Surrogate-model predictions

Crystal; System; Theory; Result
Si; defect pair of a vacancy and a Fe interstitial defect (Va(Si)–Fe(i)); ML-predicted DFT-HSE06; binding energy (positive if they attract) (v_Si(-1) + Fe_i(+1) → v_Si–Fe_i(0)) 2.1 eV
α-CaF2; defect pair of an O dopant on a F site and a Sr dopant on a Ca site (O(F)–Sr(Ca)); ML-estimated DFT-HSE06; binding energy (positive if they attract) (O_F(-1) + Sr_Ca(0) → O_F–Sr_Ca(-1)) 0.31 eV